Surrogate-model predictions

| Compound | Symmetry | Case | Method | Remark | Result |
|---|---|---|---|---|---|
| 4H-silicon carbide | - | gallium-nickel pair (Ga_C–Niᵢ) | estimated HSE06 | shallow levels aren't counted | transition level above valence band (+1/0) 1.1 eV |
| monoclinic hafnium oxide | P2₁/c | vacancy-mediated iron diffusion on the hafnium sublattice, net charge 0 | ML-r2SCAN | - | migration barrier 3.62 eV |